Formula  Symmetry  Functional  Interband imaginary permittivity ε″ at 1.25 eV
La4AsP2O  Cmcm  ML-r2SCAN+rVV10  2.71
CsPb12  P1  ML-r2SCAN  41.2